ZnSr₂Ba₄SeS₆ (Cmc2₁)
functional: ML-r2SCAN+rVV10 and r2SCAN
Fröhlich α (holes): 3.0

Al₂Co₉V (P4/mmm)
functional: ML-DFT-r2SCAN
CIELAB lightness L*: 83

RhGaCa₃O₆ (R3), at T = 300 K
functional: ML-DFT-r2SCAN
percent 4-phonon contribution to τ⁻¹ of heat-carrying phonons: 12

PtPaSb (F4̄3m)
functional: ML-r2SCAN+rVV10 and r2SCAN
maximum energy harvesting figure of merit: 0.8 GPa

C₆H₈CdBr₂N₂ (C2), neutral hydrogen monovacancy, hydrogen-rich environment
functional: ML-r2SCAN+rVV10
variation of the total magnetic moment: 1.0 Bohr magnetons

Al₁₂Au₇Y₂ (P3̄)
functional: ML-DFT-r2SCAN
ratio of absorption cross-section to particle volume for a small sphere suspended in water at wavelengths of 400 to 700 nm: 13 μm²/μm³

CdSi2HgSb3P (Fd-3)
functional: ML-r2SCAN shifted to the HSE06 gap
static refractive index n(0): 4.1

BiGaPd₅ (P4/mmm)
functional: ML-DFT-r2SCAN
elastic stiffness constant C33: 181 GPa